# Output of a DFT surrogate for real and hypothetical materials (not first-principles results)

Task: estimate the ML-HSE06 hybrid DFT result for monoclinic NbSTe (space group #11).
Answer: estimated bandgap energy 0.00 eV

Q: What does ML-HSE06 hybrid DFT give for rhombohedral CdK2S8Zr3 (space group #160)?
A: The estimated bandgap energy is 2.04 eV.

Q: What does ML-HSE06 hybrid DFT give for orthorhombic Ge2Mg5N6 (space group #51)?
A: The estimated bandgap energy is 2.45 eV.

Task: estimate the ML-HSE06 hybrid DFT result for orthorhombic MoNa2O6Th (space group #36).
Answer: estimated bandgap energy 4.53 eV

Task: estimate the ML-HSE06+D3 result for rhombohedral Sb4Se3 (space group #166).
Answer: estimated bandgap energy 0.00 eV

Q: What does ML-HSE06 hybrid DFT give for tetragonal Al8Cd7P32PbZn16 (space group #81)?
A: The estimated bandgap energy is 0.66 eV.

Task: estimate the ML-HSE06 hybrid DFT result for hexagonal FeP2Zn (space group #194).
Answer: estimated bandgap energy 0.00 eV

Q: What does ML-HSE06 hybrid DFT give for triclinic AgNiS5Y (space group #2)?
A: The estimated bandgap energy is 1.22 eV.